Estimated by a model fitted to DFT

surrogate r2SCAN+rVV10 predicts that Ti2O(0001) on top of TiN(100) has a work of separation per unit area of 3.13 J m-2.